Surrogate-model predictions

Calculations on LiI (111) covered by rhombohedral InSe (0001) with surrogate r2SCAN+rVV10 yield a work of separation of 0.29 J/m². With surrogate r2SCAN+rVV10, we obtain for P4/nmm TaMoN(001) on I4/mmm Sr2ZnN2(001) (remark: this method failed a lab check: work of separation) a work of separation of 1.04 J/m². Calculations on ZnIn2Te4 (100) covered by CoSi (100) with surrogate r2SCAN+rVV10 (remark: this method failed a lab check: work of separation) yield a work of separation of 0.96 J/m². With surrogate r2SCAN+rVV10, we obtain for LiPd (0001) covered by Ni3Ge (111) a work of separation of 2.93 J/m². Calculations on LiF (100) covered by SrHCl (001) with surrogate r2SCAN+rVV10 yield a work of separation of 0.2 J/m². With surrogate r2SCAN+rVV10, we obtain for Pbcn W2C(111) on Pnma Sr3GeO(010) (remark: this method failed a lab check: work of separation) a work of separation of 2.01 J/m². With surrogate r2SCAN+rVV10, we obtain for Be(0001) on WC-ended W2C(110) (ζ-Fe2N structure) (remark: this method has passed no lab check, and failed one on pairs that react) a work of separation of 3.75 J/m². Calculations on Sb2Te (0001) covered by HoTe (100) with surrogate r2SCAN+rVV10 yield a work of separation of 0.68 J/m². With surrogate r2SCAN+rVV10, we obtain for HoHg (110) covered by ZrH2 (112) a work of separation of 2.11 J/m². With surrogate r2SCAN+rVV10, we obtain for AlInN2 (100) [wurtzite (11-20)] covered by PrPt2 (100) (remark: this method failed a lab check: work of separation) a work of separation of 2.92 J/m². With surrogate r2SCAN+rVV10, we obtain for Ag4SiO4 (101) covered by Sr3V2O8 (01-12) a work of separation of 0.92 J/m². Calculations on Pm-3m ThTe(100) on Fm-3m Ir2P(100) with surrogate r2SCAN+rVV10 yield a work of separation of 6.33 J/m². Calculations on tetragonal GeO2 (110) covered by YAlO3 (100) with surrogate r2SCAN+rVV10 yield a work of separation of 0.96 J/m². Calculations on OsAs2 (010) covered by V (100) with surrogate r2SCAN+rVV10 (remark: this method failed a lab check: work of separation) yield a work of separation of 3.94 J/m². With surrogate r2SCAN+rVV10, we obtain for Be (0001) covered by HfH2 (101) a work of separation of 2.71 J/m². Calculations on ScB2 (0001) covered by NiAl (110) with surrogate r2SCAN+rVV10 yield a work of separation of 4.14 J/m². With surrogate r2SCAN+rVV10, we obtain for β-Co (111) covered by ZrC (100) a work of separation of 2.98 J/m². Calculations on Mo5Si3 (100) covered by Nb5Se4 (100) with surrogate r2SCAN+rVV10 yield a work of separation of 1.78 J/m². With surrogate r2SCAN+rVV10, we obtain for BaO2H2 (001) covered by ThO2 (111) a work of separation of 0.97 J/m². Calculations on LaCu2 (0001) covered by Nb5Te4 (110) with surrogate r2SCAN+rVV10 yield a work of separation of 1.3 J/m². Calculations on YPt3 (100) covered by Cr3C2 (101) with surrogate r2SCAN+rVV10 yield a work of separation of 4.28 J/m². Calculations on VRh3 (100) covered by ScB2 (11-20) with surrogate r2SCAN+rVV10 yield a work of separation of 4.56 J/m². With surrogate r2SCAN+rVV10, we obtain for Ba4As2O (001) covered by Cr3Si (100) (remark: this method failed a lab check: work of separation) a work of separation of 1.52 J/m². Calculations on Ho2O2Se (01-11) covered by MgF2 (100) with surrogate r2SCAN+rVV10 yield a work of separation of 0.74 J/m².